Approximate values from a learned model for materials that may not exist (not calculations):

Task: estimate the ML model of the study of a defect (r2SCAN, against HSE06's band edges) result for a hydrogen interstitial defect (H<sub>i</sub>) in monoclinic Cd<sub>2</sub>Ge<sub>2</sub>NP<sub>3</sub> (space group C2) (remark: further charges may be stable).
Answer: defect formation energy at mid-gap under the most favorable growth conditions 0.73 eV